Cs2Mo2O7 (Cc) was studied in ML-r2SCAN+U, where its K_0 equals 20.9 GPa.
Within ML-r2SCAN with HSE06 band edges, an YB2 contact on O-terminated diamond(111) (remark: this method failed a lab check) is found to have an n-type barrier height of 3.68 eV.
amorphous LuAlO3 on GaN was studied in ML-r2SCAN with hybrid band edges (remark: a learned potential made the glass; this method failed a lab check), where its conduction band discontinuity (insulator relative to the semiconductor) equals 1.91 eV.
the cubic PbSe(100)/trigonal Ho2O2Se(0001) heterojunction was studied in ML-r2SCAN+rVV10 with HSE06 band edges (remark: 4f levels left out), where its valence band lineup (film measured from the substrate) equals 0.43 eV.
Within ML-r²SCAN, melt-quenched amorphous Zr-P-B (31 at.% P and 6 at.% B, balance Zr) (remark: a learned potential made the glass; the modulus is about 15% above a fully relaxed glass's) is found to have a Young's modulus of elasticity of 133 GPa.
Ca6Y4Zr3In2Au2 (P4/mmm) was studied in ML-r²SCAN, where its K_0 equals 45.4 GPa.
Within an ML model of the study of a defect (r2SCAN+rVV10, against HSE06's band edges), the point defect Ag(Mg) in Sn2BeMgAs4 (I-4) (remark: further charges may be stable) is found to have a ΔH_f of the defect at E_F = E_VBM + E_g/2 in its most favorable growth limit of 0.56 eV.
Within ML-r²SCAN, GaRu3Sc2 (Cm) is found to have a K_0 of 166 GPa.
The point defect Pt(Se) in InCuGeSe4 (I-4) (growth conditions giving the lowest defect formation energy) was studied in ML-r2SCAN+rVV10 with HSE06 band edges (remark: further charges may be stable), where its energy of defect formation with the Fermi level at the gap centre equals 2.09 eV.
Within ML-r²SCAN, HfIn2F6 (P-3m1) is found to have a m_h* of 0.75 m₀.
Within ML-r²SCAN, the (221) facet of MnTa4Si (P4/mcc) is found to have a surface energy of 2.86 J m⁻².
Within ML-r2SCAN+rVV10, TcAs2Se2BrCl8 (P-1) is found to have an electron band mass of 4.8 m₀.
The (112) surface of Ta4VMo (P4/mmm) was studied in ML-r²SCAN, where its surface energy equals 2.77 J m⁻².
monolayer ZrS2 on Rh(111) was studied in ML-r2SCAN+rVV10 with HSE06 band edges (remark: this method failed a lab check), where its n-type barrier height equals 0.64 eV.
The (11-23) facet of Ca4Ni6Y (R-3m) was studied in ML-r²SCAN, where its electron work function equals 2.80 eV.
Within ML-r2SCAN+rVV10, 1L-phosphorene supported on Os(0001) is found to have an unrelaxed interfacial cleavage energy of 3.72 J m⁻².
an a-Zn0.7Hf0.3O0.79N0.34 gate dielectric on GaN was studied in ML-r2SCAN with hybrid band edges (remark: a learned potential made the glass; this method failed a lab check), where its conduction band discontinuity (insulator relative to the semiconductor) equals 0.05 eV.
Within ML-r²SCAN, the (10-13) surface of FrRh3Tl2 (P6/mmm) is found to have a surface energy of 0.72 J m⁻².
Within ML-r2SCAN+rVV10, CrPS3 (2L) (remark: this method failed a lab check) is found to have a reversible work of separation per unit interface area of 0.270 J m⁻².
Within ML-r2SCAN and r2SCAN+rVV10, CaHBr (P4/nmm) is found to have an electronic part of the relative permittivity (ε_el) of 3.71.
the In0.3125Al0.6875As0.3125P0.6875/GaAs interface, (110) orientation, at the in-plane lattice constant of GaP0.9375Sb0.0625 was studied in ML-HSE06 with spin–orbit coupling (remark: this method failed a lab check), where its conduction band lineup (second layer measured from the first layer) equals 0.38 eV.
a crystalline NbTiN2 electrode on a-HfO2, with 2 interfacial O atoms per nm² was studied in ML-r²SCAN (remark: a learned potential made the glass), where its work of separation with slabs frozen at the interface geometry equals 3.52 J m⁻².
Within ML-HSE06, EuSr2AsO6 (Fm-3m) is found to have an electronic part of the relative permittivity (ε_el) of 3.81.
Within ML-r2SCAN+rVV10, amorphous Zn16Te84 (remark: a learned potential made the glass) is found to have a formation energy of -0.02 eV/atom.